The point defect Cl_Se in hexagonal BeSe (space group No. 194) was studied in an ML model of the study of a defect (r2SCAN+rVV10, against HSE06's band edges) (remark: further charges may be stable), where its E_f(defect) at EF = (EV + EC)/2 for the most favorable chemical potentials equals 0.20 eV. AlNbO4 (space group P2/c) was studied in ML-r2SCAN (remark: without LO-TO splitting), where its top zone-centre optical mode equals 850 cm-1. Within ML-r2SCAN, rhombohedral MoCrO6 (space group No. 160) is found to have a hole effective mass of 3.3 m_e. Within ML-r2SCAN+rVV10, the neutral point defect V_Al in cubic Al3InAs4 (space group No. 215) (Al-rich growth conditions) is found to have a defect formation energy of 4.61 eV.